At the ML-r²SCAN level, a neutral vacant gallium site (Va_{Ga}) in Ga5As3Se3 in Cm (under gallium-rich conditions) shows a formation energy of 3.00 eV.
At the ML-r²SCAN level, a EuY15TmSc2O28(10-2) slab in P-1 shows a work function of 2.58 eV.
According to ML-r²SCAN, ordered Sc1.5In0.5NbN in R-3m has a plasma frequency of 2.67 eV.
According to ML-r²SCAN, Li2SrBe4O6 in P4/ncc (remark: without LO-TO splitting) has a highest zone-center phonon frequency of 993 cm-1.
At the ML-r²SCAN level, Hf0.61Zr0.29Al0.05Nb0.05O2 glass (remark: a learned potential made the glass) shows a static dielectric constant of 20.4.
According to ML-r²SCAN, a Hf2Be3Al6SiO18(001) slab in P-4 has an ionization energy of 7.03 eV.
According to an ML model of the study of adsorption in HSE06 (starting from r2SCAN's structures), an ordered Ba3.5Ca1.5PdRuAu4(100) slab in Pmm2 has an adsorption energy of OH by HSE06 of -1.42 eV.
At the ML-r2SCAN on a learned potential's paths level, Th_{i} migration in ThZr3S8 in P-3m1 (ion charge: 2, path: the easiest) shows a migration barrier of 1.76 eV.
At the ML-r²SCAN level, a Li3Mg2IrO6(10-1) slab in C2/m (from the bulk band edges) shows an ionization energy of 4.45 eV.
According to ML-r2SCAN+rVV10, Si0.68N0.32 glass (2.482 g/cc) (remark: a learned potential made the glass) has a Young's modulus of 152 GPa.
At the ML-r²SCAN level, a Ge6Tc5Au(01-13) slab in P-3m1 shows a surface energy of 1.39 J/m2.
According to ML-r2SCAN+rVV10 with HSE06 band edges, a cubic Cs2SnCl6(111)/cubic BaZrO3(100) stack has a valence offset (film less substrate) of -2.00 eV.
At the ML-r2SCAN+rVV10 with HSE06 band edges level, Cmcm CaAg(001) on P21/c LaVO4(011) (remark: this method failed a lab check) shows an electron barrier of 0.55 eV.
According to ML-r2SCAN+rVV10, a Na2HfN3(001) slab in C2/m has an ionization energy of 1.64 eV.
At the ML-r²SCAN level, Ba3TaNb7N2O20 in Pc shows a formation energy of -2.93 eV/atom.
At the ML-r²SCAN level, a-Al2O3 with a Hf3Ta overlayer (remark: a learned potential made the glass) shows a unrelaxed work of separation of 3.98 J/m².
According to ML-r²SCAN, VMoB2 in Amm2 has a predicted band gap of 0.00 eV.
At the ML-r2SCAN with HSE06's shift level, amorphous Ni40Si32Nb28 oxide (remark: a learned potential made the glass; this method failed a lab check) shows a predicted Tauc gap of 4.41 eV.
At the ML-r2SCAN+rVV10 level, Ge0.8Mg0.12Ta0.08O1.92 glass (remark: a learned potential made the glass) shows a Young's modulus of 59 GPa.
According to ML-r²SCAN, B45Co27Fe28 glass (remark: a learned potential made the glass) has a density of 7.10 g/cm³.
At the ML model of a dielectric-dependent hybrid + spin-orbit coupling level, the PbTiO3–Ba0.5Ca0.5TiO3 heterointerface, strained to SrTiO3 (001) (remark: this method failed a lab check) shows an electron barrier from the first layer into the second of 0.02 eV.
At the ML-r²SCAN level, U2Mn3Ni in R-3m shows a bulk modulus of 87 GPa.
According to ML-r²SCAN, HfWO5 in C2/c has an electronic permittivity by r2SCAN of 3.82.
According to ML-RPBE, a Ni5Sn(221) slab in Cmmm has an adsorption energy of C by RPBE of 1.88 eV.
At the ML-RPBE level, a ScPt3(111) slab in Pm-3m shows an adsorption energy of N by RPBE of 0.35 eV.
According to ML-r²SCAN, a Ni5Pt2(01-12) slab in R-3m has a work function of 4.91 eV.
According to ML-r²SCAN, B24Co49Ge17Ni10 glass (remark: a learned potential made the glass) has a density of 8.10 g/cm³.
At the ML-r²SCAN level, Mg12Ta4Sb2W3O36 in P21/m (evaluated at temperature T = 300 K) shows an isotopically pure lattice thermal conductivity of 5.3 W/(m K).
At the ML-r²SCAN level, KBi3O4Br2 in Amm2 shows a predicted band gap of 2.75 eV.
At the ML-r²SCAN level, a-Al2O3 with an Ir3Re overlayer (remark: a learned potential made the glass) shows a unrelaxed work of separation of 1.57 J/m².
According to ML-r²SCAN, a dilute Mn solute in Zr in P63/mmc has a heat of solution from its element of 0.36 eV.
At the ML-r2SCAN+rVV10 with HSE06 band edges level, YVO4(110) (zircon type) covered by Mg(0001) shows an electron barrier of 0.24 eV.